Within ML-r²SCAN, Pd2Ni2GaSb (P63/mmc) is found to have a vibrational free energy (100 K) of 23.1 meV/atom.
Within ML-r²SCAN, TiFe3Ni18Ru2 (Immm) is found to have a vibrational free energy (100 K) of 36.4 meV/atom.
PtTe2O5 (C2/c) was studied in ML-r2SCAN+rVV10, where its vibrational free energy (100 K) equals 57.7 meV/atom.
Within ML-r²SCAN, DyNbO4 (dysprosium niobate) (Pnna) is found to have a vibrational free energy (100 K) of 65.0 meV/atom.
Within ML-r2SCAN+rVV10, Sr6Ga3Fe2CuSe12 (P6222) is found to have a vibrational free energy (100 K) of 18.5 meV/atom.
Sr6AlMo3O14 (C2) was studied in ML-r2SCAN+U, where its vibrational free energy (100 K) equals 56.5 meV/atom.
Within ML-r²SCAN, HfTi4O10 (P-421m) is found to have a vibrational free energy (100 K) of 69.7 meV/atom.
Within ML-r2SCAN+rVV10, Rb2UTe2Se (C2/m) is found to have a vibrational free energy (100 K) of 4.9 meV/atom.
CaMg2Sb2 (I4/mmm) was studied in ML-r2SCAN+rVV10, where its vibrational free energy (100 K) equals 21.7 meV/atom.
Within ML-r2SCAN+rVV10, TaF4 (tantalum tetrafluoride) (I4/mmm) is found to have a vibrational free energy (100 K) of 47.9 meV/atom.
Li16Cr2P2O17 (P4bm) was studied in ML-r²SCAN, where its vibrational free energy (100 K) equals 81.9 meV/atom.
CsHgTaCl6 (P312) was studied in ML-r2SCAN+rVV10, where its vibrational free energy (100 K) equals 15.2 meV/atom.
Cu3(AsO4)2 (P-1) was studied in ML-r²SCAN, where its vibrational free energy (100 K) equals 69.9 meV/atom.
Sm2HoP3O12 (I41/amd) was studied in ML-r²SCAN, where its vibrational free energy (100 K) equals 86.3 meV/atom.
Within ML-r2SCAN+U, CrAsO4 (Cmcm) is found to have a vibrational free energy (100 K) of 80.7 meV/atom.
Within ML-r2SCAN+rVV10, KSmTe2 (R-3m) is found to have a vibrational free energy (100 K) of 9.7 meV/atom.